Read every value below as a machine-learned estimate of what the stated method would give, not as a calculation or measurement. Some random noise has been added.

With the ML-predicted HSE06 functional, the binding energy of the complex for neutral pair from neutral constituents (energy cost of separating the pair) for the vacancy-rhenium pair ($\mathrm{v_{O}}$–$\mathrm{Re_{Cu}}$) in dicopper oxide (Pn-3m) works out to 1.0 eV.
Within ML-predicted HSE06, the Eb (neutral defects, positive = bound) for interstitial Co next to interstitial Pt in rhombohedral LaAlO3 (R-3c) comes to 0.7 eV.
Here the binding energy (neutral defects, energy cost of separating the pair) for a vacancy of O next to Pd on Si's site in ZrSiO4 (I41/amd) is given by ML-predicted HSE06 as 6.0 eV.
This section concerns Li on W's site next to interstitial B in 2H-WSe2 (P63/mmc), whose binding energy (positive if they attract) (between neutral defects) in ML-predicted HSE06 is 2.5 eV.
The ML-predicted HSE06 number for the binding energy (positive if they attract) (between neutral defects) of the O_N-H_N associate in wurtzite gallium nitride (P6₃mc) is 1.71 eV.
For the Al–Hf complex (Al_i–Hf_Ti) in anatase (titanium dioxide), ML-predicted HSE06 gives the binding energy (positive if they attract) (between neutral defects) as 1.01 eV.
The ML-predicted HSE06 data give the Eb for neutral pair from neutral constituents (positive means attraction) for an interstitial Ag atom complexed with C replacing O in cubic yttria as 4.4 eV.
According to ML-predicted HSE06, the binding energy of the complex (neutral defects, isolated defects minus complex) for the ruthenium–antimony complex (Ru(i)–Sb(P)) in zinc blende indium phosphide (F-43m) equals about 0.2 eV.
